Estimated by a model fitted to DFT

Formula & Space group & Case & Theory & Result \\
\hline
diamond (C) & - & O–C defect pair (O$_\text{C}$–C$_\text{i}$) & ML-hybrid DFT (HSE06) & binding energy of the complex (positive = bound) for neutral pair from neutral constituents 5.34 eV \\
monoclinic HfO$_{2}$ & - & Sr–Ni defect pair (Sr$_\text{Hf}$–Ni$_\text{i}$) & ML-estimated hybrid DFT (HSE06) & binding energy of the complex (positive = bound) for (Sr$_\text{Hf}$-Ni$_\text{i}$)[1-] formed from Sr$_\text{Hf}$[2-] + Ni$_\text{i}$[1+] 0.88 eV \\
β-Ga2O3 & C2/m & Al on Ga's site next to interstitial F & ML-hybrid DFT (HSE06) & binding energy of the complex (positive = bound) for neutral pair from neutral constituents 0.12 eV \\
4H-SiC & - & In–H defect pair (In$_\text{C}$–H$_\text{i}$) & ML-predicted hybrid DFT (HSE06) & binding energy of the complex (positive = bound) for (In$_\text{C}$-H$_\text{i}$)[1+] formed from In$_\text{C}$[0] + H$_\text{i}$[1+] 1.11 eV \\
anatase TiO$_{2}$ & No. 141 & Si–H defect pair (Si$_\text{Ti}$–H$_\text{i}$) & ML-estimated hybrid DFT (HSE06) & binding energy of the complex (positive = bound) for neutral pair from neutral constituents 0.24 eV \\
zinc-blende SiGe & F-43m & Mg on Ge's site next to P on Si's site, an ordered alloy & ML-hybrid DFT (HSE06) & binding energy of the complex (positive = bound) for (Mg$_\text{Ge}$-P$_\text{Si}$)[1+] formed from Mg$_\text{Ge}$[0] + P$_\text{Si}$[1+] 0.88 eV \\
wurtzite ZnO & - & O–Cu defect pair (O$_\text{Zn}$–Cu$_\text{i}$) & ML-predicted hybrid DFT (HSE06) & binding energy of the complex (positive = bound) for (O$_\text{Zn}$-Cu$_\text{i}$)[1-] formed from O$_\text{Zn}$[2-] + Cu$_\text{i}$[1+] 2.92 eV \\
argutite (GeO$_{2}$) & - & K–Li defect pair (K$_\text{Ge}$–Li$_\text{i}$) & ML-predicted hybrid DFT (HSE06) & binding energy of the complex (positive = bound) for (K$_\text{Ge}$-Li$_\text{i}$)[2-] formed from K$_\text{Ge}$[3-] + Li$_\text{i}$[1+] 1.61 eV \\